Output of a DFT surrogate for possibly hypothetical materials:

compound; space group; case; functional; remark; result
tetragonal Ta5Ge3 (110) on top of hexagonal HfB2 (11-20); -; -; ML-r2SCAN+rVV10; this method failed a lab check; work of separation 4.8 J/m²
melt-quenched amorphous 38.8Ga2O3–26.4Al2O3–34.7HfO2 (mol%); -; -; ML-r2SCAN; a learned potential made the glass; static dielectric constant ε_0 12
K2MgTe2; Ibam; -; ML-r2SCAN+rVV10; -; effective hole mass 1.8 mₑ
Sc3AsS6; C2; -; ML-r2SCAN+rVV10; -; predicted E_gap 1.4 eV
amorphous SiO2/HfO2 with an oxide layer of 75% Mo and 25% Gd; -; -; ML-r2SCAN; "a learned potential made the glass; this method failed a lab check; the HfO2 is largely crystalline"; V_th shift -0.27 V
amorphous Si36Ga16S48; -; -; ML-HSE06; a learned potential made the glass; predicted band gap excluding tail states 2.5 eV
SrAc3La3Te8Pb; I4/mmm; 300 K; ML-r2SCAN+rVV10; -; phonon thermal conductivity of the isotopically pure crystal 3.2 W m⁻¹ K⁻¹
Ca11Ga10; I4/mmm; (001) surface; ML-r2SCAN; -; work function 3.3 eV
Ru2Pt; R-3m; -; ML-r2SCAN; -; predicted E_gap 0.0 eV
LaPuS3; Cm; -; ML-r2SCAN; -; isotope-pure κ_ph at T = 300 K, averaged over directions (BTE, r2SCAN) 2.1 W m⁻¹ K⁻¹
K2CuBi2; Cmcm; (101) surface; ML-r2SCAN+rVV10; -; γ_surf 0.3 J/m²
ordered SrZr0.5Ti0.5O3; P4mm; V_O; ML-DD-RSH-CAM; further charges may be stable; donor level (1+/0) above E_v 4.7 eV
Sr5Sc2Ge2TeO11; Cmcm; (021) surface; ML-r2SCAN+U+rVV10; -; E_vac − E_VBM 4.1 eV
Hf4NbIr3; I4/mmm; (112) surface; ML-RPBE; -; RPBE adsorption energy of O -2.5 eV
RbTlSn4Bi2Au2; Pm; -; ML-r2SCAN+rVV10; -; modulus of rigidity (G) 14 GPa
SrC2SnBr8; P2/m; -; ML-r2SCAN+rVV10; -; predicted E_gap 2.6 eV
Zr15Ti4Zn12In4Pt5; P1; -; ML-r2SCAN; -; modulus of rigidity (G) 55 GPa
Cu2RuO4; Imm2; -; ML-r2SCAN; -; B_0 164 GPa
melt-quenched amorphous 75SnO2–19.4Al2O3–5.6In2O3 (mol%); -; -; ML-r2SCAN+rVV10; a learned potential made the glass; Young's modulus E 140 GPa
molybdenum; -; isolated Al solute atom; ML-r2SCAN; -; solution enthalpy referenced to the pure solute element -0.7 eV
Cs2AgGdF6; Fm-3m; -; ML-r2SCAN+rVV10; -; E_f -3.2 eV/atom
Ba2In2Bi5; P4/mmm; (001) surface; ML-r2SCAN+rVV10; -; γ_surf 0.5 J/m²
C6H11N7O4; P-1; -; ML-HSE06; -; high-frequency relative permittivity 2.8
Hf2Ru3Ga2; C2/m; -; ML-r2SCAN; -; Drude plasma energy ħΩ_p 3.1 eV